V (110)/layered boron nitride-structured BN (0001); ML-r2SCAN+rVV10 (remark: this method failed a lab check); work of adhesion (at most twice the metal's surface energy) 0.89 J/m²